Surrogate-model predictions

Q: What does ML-r2SCAN+rVV10 give for a cubic ScB12 (111)/monoclinic Ga4GeO8 (20-1) junction (remark: this method failed a lab check: work of separation)?
A: The work of separation per unit area is 1.19 J/m².